Every entry in this file is a machine-learned estimate of what the listed functional would return, not a calculated or measured result. Some random noise has been added.

For a system consisting of Mo on Zn's site next to Se on O's site in wurtzite ZnO (P63mc), the ML-estimated HSE pair binding energy (neutral pair from neutral constituents, isolated defects minus complex) is 0.41 eV.
The ML-estimated HSE data give the E_b (neutral defects, positive = bound) for the complex formed by Na incorporated on the Ga sublattice and interstitial Co in GaAs as 1.8 eV.
Density functional theory with ML-estimated r²SCAN puts the interfacial segregation energy (energy at the preferred interface site, taking the semiconductor interior as zero) for phosphorus substituting for Ge at the Ge(001) face beneath a layer of Sc5Pb3 (remark: an idealized interface) at -1.2 eV.
This section concerns Co on C's site next to interstitial Pd in C (Fd-3m), whose pair binding energy for neutral defects (positive = bound) in ML-estimated HSE is 4.1 eV.
With the ML-estimated r2SCAN+rVV10 functional, the film-substrate work of separation (including relaxation, with the impurity remaining on the surface where it is more stable) for an overlayer of Pt(111) on Ti-ended Ti2AlC(0001) with 7.1 atoms of fluorine per square nanometre at the buried interface (remark: this method has passed no lab check, and failed one on pairs that react) works out to 1.9 J/m².
For one sulfur atom in an interstitial position added to the vacancy-centred Te2V cluster in diamond cubic silicon, the attachment energy (one extra neutral interstitial joining a neutral cluster, positive if bound) at the ML-estimated HSE level of theory is 3.2 eV.
According to ML-estimated r²SCAN, the energy of segregation (dopant at the optimal interface site minus dopant in the semiconductor) for Hf5Ga3 on SiGe(110) with interstitial manganese at the interface (remark: an idealized interface) equals -3.30 eV.
The short answer is that the ML-estimated HSE complex binding energy for neutral defects (positive means attraction) for a phosphorus–sodium defect pair (P_O–Na_i) in rutile SnO2 is 1.37 eV.
Within ML-estimated r2SCAN+rVV10, the relaxed separation work for Ru(0001) on YVO4(100) with 9.0 fluorine atoms per square nanometre trapped beneath the film (remark: this method failed a lab check: a work of adhesion's change between two substrates) comes to 1.7 J/m².
Turning to substitutional germanium on the Si site located at the Si(111)/Al boundary (remark: an idealized interface), the ML-estimated r²SCAN minimum segregation energy (interface minus semiconductor interior, at the most favourable site) amounts to -0.4 eV.
Note on interstitial Ag next to interstitial Nb in cubic BAs (F-43m): binding energy Eb (neutral defects, positive if bound) with ML-estimated HSE is 1.7 eV.
The relaxed work of separation (cost per unit area of detaching the film, with the impurity on the more favourable face) obtained with ML-estimated r²SCAN for RuO2(110) coated with Pt(001), with zirconium impurities at 8.2e14 cm⁻² at the boundary (remark: not checked against measurements) is 2.53 J/m².
Applied to the Ag(111)/baddeleyite-type ZrO2(111) stack with nitrogen at an areal density of 8.1 nm^-2 between the layers (remark: not checked against measurements), ML-estimated r²SCAN gives the relaxed work of separation (impurity left on the energetically preferred surface) as 0.1 J/m².
The ML-estimated r²SCAN data give the dopant segregation energy (positive if the dopant prefers the semiconductor interior to every interface site) for beryllium at a site normally held by Si at an interface site in the PtGe (MnP type)/Si(001) stack (remark: an idealized interface) as -1.7 eV.
For the indium-vacancy pair (In_Ti–V_Ti) in anatase (titanium(IV) oxide), the ML-estimated HSE pairing energy (neutral defects, > 0 is attractive) is -1.41 eV.
